# Properties predicted by machine learning for possibly hypothetical materials (not first-principles results)

BaCO3 (barium carbonate) (Pmmn, orthorhombic)
functional: ML-r2SCAN
remark: without LO-TO splitting
highest-frequency Γ mode without LO–TO splitting: 1455 1/cm

Ca2Ti7O16 (R-3, rhombohedral)
functional: ML-r2SCAN
remark: without LO-TO splitting
highest-frequency Γ mode without LO–TO splitting: 803 1/cm

K2ThTi2O7 (Cmc21, orthorhombic)
functional: ML-r2SCAN
remark: without LO-TO splitting
highest-frequency Γ mode without LO–TO splitting: 807 1/cm

RhAsSe (R3, rhombohedral)
functional: ML-r2SCAN+rVV10
remark: without LO-TO splitting
highest-frequency Γ mode without LO–TO splitting: 283 1/cm

SrSc2Se4 (Pnma, orthorhombic)
functional: ML-r2SCAN+rVV10
remark: without LO-TO splitting
highest-frequency Γ mode without LO–TO splitting: 298 1/cm

Ti5V14O24 (P-3m1, trigonal)
functional: ML-r2SCAN+U
remark: without LO-TO splitting
highest-frequency Γ mode without LO–TO splitting: 683 1/cm

MnAlTeO6 (P42nm, tetragonal)
functional: ML-r2SCAN+U
remark: without LO-TO splitting
highest-frequency Γ mode without LO–TO splitting: 798 1/cm

Ni2MnO3 (C2/c, monoclinic)
functional: ML-r2SCAN+U
remark: without LO-TO splitting
highest-frequency Γ mode without LO–TO splitting: 537 1/cm

Ni2TeO3 (C2/c, monoclinic)
functional: ML-r2SCAN+U
remark: without LO-TO splitting
highest-frequency Γ mode without LO–TO splitting: 670 1/cm

MgIn2O4 (magnesium indium oxide) (Pnma, orthorhombic)
functional: ML-r2SCANh
remark: without LO-TO splitting
highest-frequency Γ mode without LO–TO splitting: 717 1/cm

Cs4K2Rb3AuF12 (C2, monoclinic)
functional: ML-r2SCAN
remark: without LO-TO splitting
highest-frequency Γ mode without LO–TO splitting: 417 1/cm

CuMnSnSe4 (Imma, orthorhombic)
functional: ML-r2SCAN
remark: without LO-TO splitting
highest-frequency Γ mode without LO–TO splitting: 248 1/cm

GaGe23 (Pm-3n, cubic)
functional: ML-r2SCAN
remark: without LO-TO splitting
highest-frequency Γ mode without LO–TO splitting: 285 1/cm

HoOs2Br7F4 (Pnma)
functional: ML-r2SCAN
remark: without LO-TO splitting
highest-frequency Γ mode without LO–TO splitting: 524 1/cm

Ga3O2(BO3) (P21/c)
functional: ML-PBEsol+U
remark: without LO-TO splitting
highest-frequency Γ mode without LO–TO splitting: 1435 1/cm

YAgSe2 (C2/m)
functional: ML-r2SCAN
remark: without LO-TO splitting
highest-frequency Γ mode without LO–TO splitting: 204 1/cm

BaScAgTe2S (Cmcm, orthorhombic)
functional: ML-r2SCAN+rVV10
remark: without LO-TO splitting
highest-frequency Γ mode without LO–TO splitting: 269 1/cm

Ba6Bi2O11 (P-1, triclinic)
functional: ML-r2SCANh
remark: without LO-TO splitting
highest-frequency Γ mode without LO–TO splitting: 625 1/cm

CuScSeS (P3m1)
functional: ML-r2SCAN+rVV10
remark: without LO-TO splitting
highest-frequency Γ mode without LO–TO splitting: 344 1/cm

Sr6PtO8 (Fm-3m, cubic)
functional: ML-r2SCAN
remark: without LO-TO splitting
highest-frequency Γ mode without LO–TO splitting: 497 1/cm

Cu2S2O7 (C2/c, monoclinic)
functional: ML-HSE06
remark: without LO-TO splitting
highest-frequency Γ mode without LO–TO splitting: 1280 1/cm

SrBeI4 (Pnna, orthorhombic)
functional: ML-r2SCAN+rVV10
remark: without LO-TO splitting
highest-frequency Γ mode without LO–TO splitting: 437 1/cm

Y3PON4 (I4/mcm)
functional: ML-r2SCAN+rVV10
remark: without LO-TO splitting
highest-frequency Γ mode without LO–TO splitting: 974 1/cm

BaSr3Th2Ti2O12 (I-42d)
functional: ML-r2SCANh
remark: without LO-TO splitting
highest-frequency Γ mode without LO–TO splitting: 778 1/cm

InScS3 (P21/m, monoclinic)
functional: ML-r2SCAN+rVV10
remark: without LO-TO splitting
highest-frequency Γ mode without LO–TO splitting: 382 1/cm

BaSr7Cr4Sb4O24 (P63mc, hexagonal)
functional: ML-r2SCAN+U
remark: without LO-TO splitting
highest-frequency Γ mode without LO–TO splitting: 814 1/cm

La3Sc5O12 (Ia-3d, cubic)
functional: ML-r2SCAN
remark: without LO-TO splitting
highest-frequency Γ mode without LO–TO splitting: 717 1/cm

FePO4 (ferric phosphate) (P21/c, monoclinic)
functional: ML-r2SCAN+U
remark: without LO-TO splitting
highest-frequency Γ mode without LO–TO splitting: 1210 1/cm

FeRhO2(SO4) (P21/m)
functional: ML-r2SCAN+U
remark: without LO-TO splitting
highest-frequency Γ mode without LO–TO splitting: 1140 1/cm

SrMnB2O5 (Pbca, orthorhombic)
functional: ML-r2SCAN+U
remark: without LO-TO splitting
highest-frequency Γ mode without LO–TO splitting: 1442 1/cm

InGa2Ge3Se6S3 (Cm, monoclinic)
functional: ML-r2SCAN
remark: without LO-TO splitting
highest-frequency Γ mode without LO–TO splitting: 351 1/cm

LiP2HO6 (F-43m, cubic)
functional: ML-r2SCAN
remark: without LO-TO splitting
highest-frequency Γ mode without LO–TO splitting: 2515 1/cm